Output of a DFT surrogate (not simulated directly):

Calculations on AuZr2Nb3 (P4/mmm) with ML-r²SCAN yield a luminous transmittance T_lum for a 10 nm thin film of 22 %.
With ML-r²SCAN, we obtain for Sr2MgN3Al4 (P-4m2) a luminous transmittance T_lum for a 10 nm thin film of 48 %.
With ML-r²SCAN, we obtain for Pt8Ag2AlBe (P-43m) a luminous transmittance T_lum for a 10 nm thin film of 22 %.
With ML-r2SCAN+rVV10, we obtain for SnInTe2 (R-3m) a luminous transmittance T_lum for a 10 nm thin film of 12 %.
With ML-r²SCAN, we obtain for NiLu2P2 (P63/mmc) a luminous transmittance T_lum for a 10 nm thin film of 38 %.
With ML-r²SCAN, we obtain for Mg5InSn6 (Immm) a luminous transmittance T_lum for a 10 nm thin film of 16 %.
With ML-r²SCAN, we obtain for SrScAu2Cr2 (P-3m1) a luminous transmittance T_lum for a 10 nm thin film of 29 %.
With ML-r²SCAN, we obtain for IrY5Te4 (P4/mmm) a luminous transmittance T_lum for a 10 nm thin film of 57 %.
With ML-r²SCAN, we obtain for AgZrSc (Cmcm) a luminous transmittance T_lum for a 10 nm thin film of 23 %.
With ML-r²SCAN, we obtain for ordered Zr0.5Hf0.5Si (Amm2) a luminous transmittance T_lum for a 10 nm thin film of 26 %.
With ML-r²SCAN, we obtain for Sn2PtSr (R-3m) a luminous transmittance T_lum for a 10 nm thin film of 35 %.
Calculations on ordered LaSb0.5P0.5 (R-3m) with ML-r2SCAN+rVV10 yield a luminous transmittance T_lum for a 10 nm thin film of 45 %.
With ML-r²SCAN, we obtain for Au2Pd3Y (Cmmm) a luminous transmittance T_lum for a 10 nm thin film of 27 %.
With ML-r²SCAN, we obtain for NiPt5Ba6 (Cmmm) a luminous transmittance T_lum for a 10 nm thin film of 28 %.
With ML-r2SCAN+rVV10, we obtain for Y6Sc3SbMg2 (C2/m) a luminous transmittance T_lum for a 10 nm thin film of 31 %.
Calculations on SrMg4AgGa2 (R-3m) with ML-r²SCAN yield a luminous transmittance T_lum for a 10 nm thin film of 15 %.
Calculations on NiZr6C4 (Cmcm) with ML-r²SCAN yield a luminous transmittance T_lum for a 10 nm thin film of 33 %.
Calculations on GePPdCSe4 (P2/m) with ML-r²SCAN yield a luminous transmittance T_lum for a 10 nm thin film of 43 %.
Calculations on AlCu6Mg (P4/mmm) with ML-r²SCAN yield a luminous transmittance T_lum for a 10 nm thin film of 52 %.
Calculations on Ni6PtRhBa2 (Fm-3m) with ML-r²SCAN yield a luminous transmittance T_lum for a 10 nm thin film of 25 %.
With ML-r2SCAN+rVV10, we obtain for Cd6Sb2ON (Fm-3m) a luminous transmittance T_lum for a 10 nm thin film of 26 %.
Calculations on Sn3Ru2 (I-42m) with ML-r²SCAN yield a luminous transmittance T_lum for a 10 nm thin film of 23 %.
Calculations on CuNiSr (P-6m2) with ML-r²SCAN yield a luminous transmittance T_lum for a 10 nm thin film of 30 %.
With ML-r²SCAN, we obtain for InTiHf6 (P4/mmm) a luminous transmittance T_lum for a 10 nm thin film of 24 %.
With ML-r²SCAN, we obtain for TcCo2Pt (Cmcm) a luminous transmittance T_lum for a 10 nm thin film of 9 %.
Calculations on VNbSi (Pnma) with ML-r²SCAN yield a luminous transmittance T_lum for a 10 nm thin film of 20 %.
Calculations on V2NiCu (P4/mmm) with ML-r²SCAN yield a luminous transmittance T_lum for a 10 nm thin film of 19 %.
With ML-r²SCAN, we obtain for Nb5N6 (P63/mcm) a luminous transmittance T_lum for a 10 nm thin film of 23 %.
Calculations on BiRhSbO6 (P-31c) with ML-r²SCAN yield a luminous transmittance T_lum for a 10 nm thin film of 79 %.
With ML-r2SCAN+rVV10, we obtain for In3Te (Imma) a luminous transmittance T_lum for a 10 nm thin film of 15 %.
With ML-r²SCAN, we obtain for Pd3IrTh2Ge4 (P-3m1) a luminous transmittance T_lum for a 10 nm thin film of 28 %.
Calculations on Ru2LaAs2 (I4/mmm) with ML-r²SCAN yield a luminous transmittance T_lum for a 10 nm thin film of 28 %.